Provenance: each value below was estimated by a machine-learned model emulating the named method, and none was calculated or measured. Some random noise has been added.

The segregation energy (dopant energy at the best interface site minus that inside the semiconductor) for one N atom in an interstitial position at the a-Zr0.7La0.3O1.85/silicon(100) interface (remark: an idealized interface; a learned potential made the glass), according to surrogate r2SCAN, is -0.9 eV.
Surrogate HSE06 predicts the binding energy of the complex (neutral defects, energy released on pairing) for the Sn$_\text{Si}$-Bi$_\text{Si}$ complex in zinc-blende SiGe (ordered alloy) to be about 0.4 eV.
Applied to interstitial Ta added to the BeV complex in germanium, surrogate HSE06 gives the neutral-interstitial binding energy as 3.4 eV.
The entry for one Zn atom in an interstitial position at the interface of SiGe(110) with an overlayer of pentavanadium trisilicide (remark: an idealized interface) records the surrogate r2SCAN best-site segregation energy (interface minus semiconductor interior) as -2.87 eV.
For reference, the surrogate HSE06 pair binding energy (positive means attraction) for neutral defects for a Li–Ti defect pair (Li_i–Ti_i) in 4H-SiC (P6_3mc) is about 0.95 eV.
When one Sn atom in place of a host Si atom located at the silicon(100)/Ni5Ga3 (relaxed from COD 1523251) boundary (remark: an idealized interface) is treated with surrogate r2SCAN, the segregation energy (minimum dopant energy over interface sites minus its energy within the semiconductor) is -0.3 eV.
